Properties predicted by machine learning for real and hypothetical materials:

ML-r2SCAN with HSE06's shift run on amorphous Hf79Ta13Te8 oxide (remark: a learned potential made the glass; this method failed a lab check) finished: estimated optical band gap E_g from the Tauc plot = 4.67 eV
an ML model of a learned potential run on amorphous Se₀.₈₄S₀.₁₆ finished: ρ_mass = 3.75 g/cm3